Surrogate-model predictions

Calculations on interstitial Cu next to interstitial vanadium in sapphire (Al2O3) with estimated HSE06 (remark: shallow levels aren't counted) yield a (1+/0) level relative to the valence band maximum of 6.47 eV.
Calculations on P_O-Ta_Hf in monoclinic HfO2 with ML-estimated HSE06 (remark: shallow levels aren't counted) yield a (2+/0) level relative to the valence band maximum of 2.17 eV.
Calculations on As_N-F_i in alpha-GaN with surrogate HSE06 (remark: shallow levels aren't counted) yield a (2+/1+) level relative to the valence band maximum of 0.61 eV.
With estimated HSE06, we obtain for Ca_Mg-Mn_i in periclase (MgO) (remark: shallow levels aren't counted) a (1+/0) level relative to the valence band maximum of 4.54 eV.